Machine-learning estimates, not calculations

1. AlB2(0001) with an YIr2(110) overlayer: ML-predicted r2SCAN+rVV10 interfacial work of separation 4.66 J/m^2
2. Ni2In3(01-11) with a RhSi(100) overlayer: ML-predicted r2SCAN+rVV10 interfacial work of separation 2.16 J/m^2
3. K2SnCl6(100) with a TiN(100) overlayer: ML-predicted r2SCAN+rVV10 (remark: this method failed a lab check: work of separation) interfacial work of separation 0.28 J/m^2
4. LaGa2(10-12) with a hexagonal Co(10-10) overlayer: ML-predicted r2SCAN+rVV10 interfacial work of separation 2.73 J/m^2
5. Ta(110)/Ti-terminated CaTiO3(010) interface: ML-predicted r2SCAN+rVV10 (remark: this method failed a lab check: a work of adhesion's change between two substrates) interfacial work of separation 2.65 J/m^2
6. SiC(111)B (F-43m) with a cubic La(111) overlayer: ML-predicted r2SCAN+rVV10 (remark: this method failed a lab check: work of separation) interfacial work of separation 3.71 J/m^2
7. Rb2O(111) with a PdAs2(111) overlayer: ML-predicted r2SCAN+rVV10 (remark: this method failed a lab check: work of separation) interfacial work of separation 0.87 J/m^2
8. PrHg(110) with a Nb5Te4(110) overlayer: ML-predicted r2SCAN+rVV10 interfacial work of separation 1.14 J/m^2
9. BP(110) with a HfSe2(0001) overlayer: ML-predicted r2SCAN+rVV10 interfacial work of separation 0.29 J/m^2
10. TbZn(110) with a Zr5Te6(11-20) overlayer: ML-predicted r2SCAN+rVV10 interfacial work of separation 1.84 J/m^2
11. LaCuO3(11-20) with a ZrRh3(110) overlayer: ML-predicted r2SCAN+rVV10 interfacial work of separation 3.95 J/m^2
12. Sc(0001)/C54-structured TiSi2(111) interface: ML-predicted r2SCAN+rVV10 (remark: this method has passed no lab check, and failed one on pairs that react) interfacial work of separation 3.33 J/m^2
13. Mo3Si(100) with a Ni(100) overlayer: ML-predicted r2SCAN+rVV10 interfacial work of separation 5.23 J/m^2
14. Cu2ZnSnSe4(100) with a perovskite CaSnO3(010) overlayer: ML-predicted r2SCAN+rVV10 interfacial work of separation 0.58 J/m^2
15. Fm-3m NbN(100) on Fm-3m HfC(100): ML-predicted r2SCAN+rVV10 interfacial work of separation 1.61 J/m^2
16. BaAl2O4(0001) with a HfB2(0001) overlayer: ML-predicted r2SCAN+rVV10 (remark: this method failed a lab check: work of separation) interfacial work of separation 2.64 J/m^2
17. PrOBr(001) with a Te(10-10) overlayer: ML-predicted r2SCAN+rVV10 interfacial work of separation 0.22 J/m^2
18. P63/mmc Cr2AlC(0001) on Pm-3m PdCu3(110): ML-predicted r2SCAN+rVV10 interfacial work of separation 4 J/m^2
19. Ta2C(10-10) with a WN(0001) overlayer: ML-predicted r2SCAN+rVV10 interfacial work of separation 6.81 J/m^2
20. MoSi2(001) with a Ti3AlN(100) overlayer: ML-predicted r2SCAN+rVV10 interfacial work of separation 3.18 J/m^2
21. Nb2O5(001) with a Cs2HgO2(101) overlayer: ML-predicted r2SCAN+rVV10 interfacial work of separation 0.28 J/m^2
22. CaAg(001) with a cubic La(111) overlayer: ML-predicted r2SCAN+rVV10 interfacial work of separation 1.51 J/m^2
23. RuSb2(110) with a Mo2GaC(10-10) overlayer: ML-predicted r2SCAN+rVV10 (remark: this method failed a lab check: work of separation) interfacial work of separation 1.3 J/m^2
24. monoclinic MoO2(10-1) with a La10Si8O3(10-10) overlayer: ML-predicted r2SCAN+rVV10 interfacial work of separation 2.05 J/m^2